Machine-learning estimates, not calculations

| formula | method | remark | separation work [J m-2] |
|---|---|---|---|
| Im-3m Ta(110) on Pm-3m SrHg(110) | ML-estimated r2SCAN+rVV10 | - | 2.08 |
| ZrW₂ (100)/Cu₃Au (100) | ML-estimated r2SCAN+rVV10 | - | 4.45 |
| KNbO₃ (010)/Ba₃V₂O₈ (01-12) | ML-estimated r2SCAN+rVV10 | - | 1.07 |
| PtSn₂ (111)/SrSb₂O₆ (11-20) | ML-estimated r2SCAN+rVV10 | this method failed a lab check: work of separation | 1 |
| LaCu₂ (10-11)/TiO₂ (112) (I4₁/amd) | ML-estimated r2SCAN+rVV10 | this method failed a lab check: work of separation | 1.32 |
| Ti₅Se₄ (110)/Cs₂S (001) | ML-estimated r2SCAN+rVV10 | this method failed a lab check: work of separation | 0.6 |
| AlGaN₂ (100) [wurtzite (11-20)]/CuBSe₂ (101) | ML-estimated r2SCAN+rVV10 | - | 1.35 |
| KO (111)/trigonal SiO₂ (10-10) | ML-estimated r2SCAN+rVV10 | - | 0.97 |
| Co₂B (101)/Pt (100) | ML-estimated r2SCAN+rVV10 | - | 4.71 |
| Hg₃S₂Cl₂ (100)/CuInTe₂ (001) | ML-estimated r2SCAN+rVV10 | - | 0.91 |
| Ga₂Te₅ (100)/rhombohedral InSe (0001) | ML-estimated r2SCAN+rVV10 | - | 0.19 |
| K₂PtS₂ (011)/Ge (111) | ML-estimated r2SCAN+rVV10 | - | 0.58 |
| Ag (111)/PrMg (100) | ML-estimated r2SCAN+rVV10 | - | 1.81 |
| Pt (110)/TiNiSn (110) | ML-estimated r2SCAN+rVV10 | this method failed a lab check: work of separation | 4.44 |
| P-31m SrSb2O6(11-20) on P-3m1 SrZn2P2(0001) | ML-estimated r2SCAN+rVV10 | - | 0.87 |
| PdGe (111)/HgIn (10-14) | ML-estimated r2SCAN+rVV10 | - | 1.92 |
| Immm RbO(001) on Fd-3m ZnRh2O4(110) | ML-estimated r2SCAN+rVV10 | - | 1.12 |
| Fm-3m Pd(111) on R-3m KDyS2(10-14) | ML-estimated r2SCAN+rVV10 | this method failed a lab check: work of separation | 1.5 |
| GaAs (100)/Sr₂Sn (001) | ML-estimated r2SCAN+rVV10 | - | 1.28 |
| PdCu₃ (100)/LiCoO₂ (10-14) | ML-estimated r2SCAN+rVV10 | this method failed a lab check: work of separation | 1.68 |
| AuSn₄ (110)/Pd₂Si (10-10) | ML-estimated r2SCAN+rVV10 | - | 2.19 |
| Pt₂B (0001)/NiSi₃P₄ (102) | ML-estimated r2SCAN+rVV10 | this method failed a lab check: work of separation | 2.88 |
| AlO₂H (100)/LaSF (001) | ML-estimated r2SCAN+rVV10 | - | 0.34 |
| Pm-3m BaSnO3(100) on Pm-3m CsPbBr3(110) | ML-estimated r2SCAN+rVV10 | - | 0.46 |